At the ML model of a learned potential level, a-Ge<sub>0.29</sub>Se<sub>0.28</sub>Te<sub>0.25</sub>Sb<sub>0.18</sub> shows a density of 5.24 g/cm³.

According to ML-r2SCAN, Ru2Ge6Pd (space group C2/m) has a formation energy of -0.15 eV per atom.

At the ML-r2SCAN+U+rVV10 level, tetragonal cesium manganese chloride Cs<sub>3</sub>MnCl<sub>5</sub> (space group I4/mcm) shows a predicted band gap of 4.55 eV.

At the ML-r2SCAN+U level, MoBr2Cl3 (space group P-1) shows a hole mass of 4.0 m_e.

According to ML-r2SCAN+rVV10, C8H10Cs2N2Zn (space group C2/c) (remark: without LO-TO splitting) has a highest zone-center phonon of 3323 cm⁻¹.

According to ML-HSE06 with spin–orbit coupling, the InAs/MgS<sub>0.5</sub>Se<sub>0.0625</sub>Te<sub>0.4375</sub> heterojunction grown on InP(001) (remark: this method failed a lab check) has an electron barrier from the first layer into the second of 1.44 eV.

According to ML-HSE06 with spin–orbit coupling, the InGaAs (87.5% In)/AlP heterojunction grown on In<sub>0.25</sub>Al<sub>0.75</sub>As<sub>0.25</sub>Sb<sub>0.75</sub>(001) (remark: this method failed a lab check) has a hole barrier from the first layer into the second of 0.36 eV.

According to ML-r2SCAN, tetragonal lanthanum yttrium germanide LaYGe<sub>2</sub> (space group P4/mmm) has a plasma frequency of 4.65 eV.

According to ML-r2SCAN, rhombohedral Sr<sub>2</sub>ZnAl intermetallic (space group R3m) has a predicted band gap of 0.00 eV.

At the ML-r2SCAN level, HfTa2P (space group I-4) shows a plasma frequency of 1.84 eV.

At the ML-r2SCAN level, a film of Pd<sub>2</sub>B on AlGaAs<sub>2</sub>(001) shows an interface energy of 0.58 J/m².

According to ML-r2SCAN+rVV10, ZrC(100)/GaS monolayer has a unrelaxed work of separation of 0.50 J/m².